Estimated by a model fitted to DFT

An extra, interstitial N atom beside B on the Si site in 4H-SiC (P63mc) was studied in surrogate HSE06, where its complex binding energy for total charge -1 equals 1.17 eV.
Within surrogate r2SCAN, Lu_Al with a neighbouring V_Al in fcc Al is found to have an energy barrier for diffusion (excluding formation) of 1.37 eV.
Within ML-r2SCAN, Cl migration by the vacancy mechanism in La2O3 (P-3m1) (hexagonal, on O's site, paired with a vacancy of O, charge +1) is found to have a migration barrier of 1.78 eV.
Lanthanum on the silicon site paired with zirconium in place of one silicon atom in β-Si3N4 was studied in surrogate HSE06, where its binding energy, neutral complex from neutral partners equals 0.36 eV.
Substitutional Cl on the O site adjacent to interstitial Li in alpha-SnO (P4/nmm) was studied in ML-estimated HSE06, where its binding energy at E_F = mid-gap equals -0.16 eV.
The Zr vacancy next to a vacancy left by a missing Zr atom in HfZrO4 (Pc) (an ordered alloy) was studied in ML-HSE06, where its association energy for v_Zr(0) + v_Zr(0) → v_Zr–v_Zr(0) equals 1.46 eV.
Within ML-estimated HSE06, Mo migration by the interstitial mechanism in TiO2 (I41/amd) (anatase, charge +6) is found to have a hopping barrier for long-range diffusion of 2.34 eV.
The In-on-Ge substitution as a nearest neighbour of K substituting for Ge in Ge-I was studied in surrogate HSE06, where its pair binding energy at total charge -1 equals 0.7 eV.
Within estimated HSE06, the N-on-O substitution and the Ni_i defect on neighbouring sites in monoclinic HfO2 is found to have a E_B (neutral) of 2.44 eV.
Within estimated HSE06, F on O's site next to interstitial O in alpha-Al2O3 (R-3c) is found to have a binding energy at E_F = the valence band's top of -0.31 eV.
The nearest-neighbour pair of the F interstitial and an empty Al lattice site in zinc-blende AlAs was studied in surrogate HSE06 (remark: shallow levels aren't counted), where its energy of the -1/-2 transition above the valence band top equals 1.1 eV.
Within ML-estimated HSE06, Cd on Si's site next to Sb on Si's site in diamond cubic Si (Fd-3m) is found to have a neutral binding energy of 1.46 eV.
Substitutional Mo on the Ta sublattice diffusing with a Ta vacancy in TaC (rock-salt) was studied in estimated r2SCAN, where its migration barrier equals 4.86 eV.
Vanadium in an interstitial position neighboring a substitutional Ru impurity at the Ge site in zincblende SiGe (ordered arrangement of the alloy atoms) was studied in surrogate HSE06, where its E_bind for neutral defects (positive if bound) equals 1.16 eV.
Within ML-predicted HSE06, beryllium on the yttrium site next to a F_O substitution in bixbyite Y2O3 (remark: shallow levels aren't counted) is found to have a E(+1/0) − E_VBM of 0.97 eV.
The nearest-neighbour pair of Sc occupying one B site and a single N atom replacing B in c-BN was studied in ML-predicted HSE06, where its fixed-charge binding energy for N_B(-2) + Sc_B(0) → N_B–Sc_B(-2) equals 1.88 eV.